Li$_{2}$Ag$_{3}$P$_{5}$F$_{30}$ (space group Cm, no. 8) by ML-r2SCAN => r2SCAN E$_{g}$ w/o SOC 2.23 eV
InIrSe (space group P2, no. 3) by ML-r2SCAN => r2SCAN E$_{g}$ w/o SOC 0.29 eV
Ba$_{4}$ZrS$_{6}$ (space group R$\bar{3}$c, no. 167) by ML-r2SCAN => r2SCAN E$_{g}$ w/o SOC 2.25 eV
Cs$_{2}$CuPb (space group Cmcm, no. 63) by ML-r2SCAN => r2SCAN E$_{g}$ w/o SOC 0.60 eV
Mn$_{2}$TlAg$_{3}$Ir$_{2}$Cl$_{18}$ (space group Pca2$_{1}$, no. 29) by ML-r2SCAN => r2SCAN E$_{g}$ w/o SOC 0.30 eV
Hf(CO$_{3}$)$_{2}$ (hafnium carbonate) (space group I$\bar{4}$2d, no. 122) by ML-r2SCAN => r2SCAN E$_{g}$ w/o SOC 5.18 eV
NaTa$_{3}$O$_{8}$ (space group C2/c, no. 15) by ML-r2SCAN => r2SCAN E$_{g}$ w/o SOC 3.84 eV
AsGeF$_{5}$ (space group P1, no. 1) by ML-r2SCAN => r2SCAN E$_{g}$ w/o SOC 5.19 eV
RaCeAs$_{2}$ (space group R$\bar{3}$m, no. 166) by ML-r2SCAN => r2SCAN E$_{g}$ w/o SOC 0.73 eV
V$_{2}$CuP$_{3}$SO$_{16}$ (space group R3m, no. 160) by ML-r2SCAN => r2SCAN E$_{g}$ w/o SOC 0.62 eV
Sn$_{15}$H$_{10}$CuP$_{5}$O$_{4}$ (space group P2$_{1}$, no. 4) by ML-r2SCAN => r2SCAN E$_{g}$ w/o SOC 1.04 eV
C$_{3}$H$_{6}$CoO$_{7}$P (space group P$\bar{1}$, no. 2) by ML-r2SCAN => r2SCAN E$_{g}$ w/o SOC 2.41 eV
C$_{32}$I$_{40}$N$_{2}$O$_{4}$ (space group P1, no. 1) by ML-r2SCAN => r2SCAN E$_{g}$ w/o SOC 1.16 eV
SrYAgO$_{3}$ (space group P1, no. 1) by ML-r2SCAN => r2SCAN E$_{g}$ w/o SOC 2.42 eV
SrSb$_{2}$O$_{4}$ (space group P4$_{2}$/mbc, no. 135) by ML-r2SCAN => r2SCAN E$_{g}$ w/o SOC 3.04 eV
K$_{4}$PbO$_{3}$ (space group Pbca, no. 61) by ML-r2SCAN => r2SCAN E$_{g}$ w/o SOC 2.79 eV
Ca$_{3}$BCNCl$_{2}$ (space group P$\bar{1}$, no. 2) by ML-r2SCAN => r2SCAN E$_{g}$ w/o SOC 2.18 eV
AgIn$_{3}$As$_{2}$Te$_{2}$ (space group P$\bar{4}$m2, no. 115) by ML-r2SCAN => r2SCAN E$_{g}$ w/o SOC 0.09 eV
Pr3PTe3 (space group P21/m) by ML-r2SCAN (remark: 4f levels left out) => r2SCAN E$_{g}$ w/o SOC 0.18 eV
TmAgW$_{2}$O$_{8}$ (space group I$\bar{4}$, no. 82) by ML-r2SCAN (remark: 4f levels left out) => r2SCAN E$_{g}$ w/o SOC 2.83 eV
aluminate sodalite Ca$_{4}$Al$_{6}$O$_{12}$Te by ML-r2SCAN => r2SCAN E$_{g}$ w/o SOC 3.69 eV
NaMgH3 (space group P63/mmc) by ML-r2SCAN => r2SCAN E$_{g}$ w/o SOC 3.48 eV
Fr$_{6}$Rb$_{9}$Br$_{10}$Cl$_{5}$ (space group P4, no. 75) by ML-r2SCAN => r2SCAN E$_{g}$ w/o SOC 4.66 eV
Bi$_{2}$Se$_{2}$S (space group R3m, no. 160) by ML-r2SCAN => r2SCAN E$_{g}$ w/o SOC 0.86 eV